# ML estimates for real and hypothetical materials

Formula & Method & Remark & Estimated Tauc bandgap E$_g$ [eV] \\
\hline
a-Si$_{0.46}$Li$_{0.29}$Hf$_{0.25}$O$_{1.56}$ & ML-r2SCAN with HSE06's shift & a learned potential made the glass; this method failed a lab check & 6.23 \\
amorphous silicon barium aluminum oxynitride (Si$_{0.46}$Ba$_{0.43}$Al$_{0.11}$O$_{0.838}$N$_{0.451}$) & ML-r2SCAN with HSE06's shift & a learned potential made the glass; this method failed a lab check & 3.99 \\
amorphous Ta40Al36Hf24 oxide & ML-r2SCAN with HSE06's shift & a learned potential made the glass; this method failed a lab check & 4.92 \\
a-Si$_{0.82}$Sr$_{0.18}$O$_x$ & ML-r2SCAN with HSE06's shift & a learned potential made the glass; this method failed a lab check & 6.65 \\
a-Hf$_{0.7}$Zr$_{0.18}$Al$_{0.07}$Si$_{0.05}$O$_{1.96}$ & ML-r2SCAN with HSE06's shift & a learned potential made the glass; this method failed a lab check & 5.40 \\
amorphous silicon barium zirconium oxynitride (Si$_{0.54}$Ba$_{0.35}$Zr$_{0.11}$O$_{1.326}$N$_{0.216}$) & ML-r2SCAN with HSE06's shift & a learned potential made the glass; this method failed a lab check & 4.70 \\
a-S$_{0.38}$Se$_{0.3}$Ge$_{0.21}$Ga$_{0.11}$ & ML-r2SCAN with HSE06's shift & a learned potential made the glass; this method failed a lab check & 1.89 \\
amorphous silicon titanium lanthanum oxynitride (Si$_{0.83}$Ti$_{0.09}$La$_{0.08}$O$_{1.193}$N$_{0.511}$) & ML-r2SCAN with HSE06's shift & a learned potential made the glass; this method failed a lab check & 3.88 \\